| crystal | symmetry | method | result |
|---|---|---|---|
| Pd3CuAg | P-1, No. 2 | ML-r2SCAN | elastic constant (C33) 239 GPa |
| Hf5TiC5 | C2/m, No. 12 | ML-r2SCAN | resistivity times mean free path along best axis 17.5 ×10⁻¹⁶ Ω m² |